Output of a DFT surrogate for real and hypothetical materials (not first-principles results).

[ML-r2SCAN+rVV10 with HSE06 band edges] I4/mmm TiAl3(112) on R-3c Cr2O3(01-12) (remark: this method failed a lab check): Ec − EF at the interface = 1.6 eV
[ML-r2SCAN+rVV10 with HSE06 band edges] Fm-3m platinum(100)/Pmn2_1 Cu2CdSiSe4(010) interface (remark: this method failed a lab check): Ec − EF at the interface = 0.7 eV
[ML-r2SCAN+rVV10 with HSE06 band edges] Fm-3m Cu(100) on R-3c CaCO3(0001) (remark: this method failed a lab check): Ec − EF at the interface = 3.7 eV
[ML-r2SCAN+rVV10 with HSE06 band edges] P6/mmm yttrium disilicide (10-10)/Pnma germanium selenide (001) interface (remark: this method failed a lab check): Ec − EF at the interface = 0.9 eV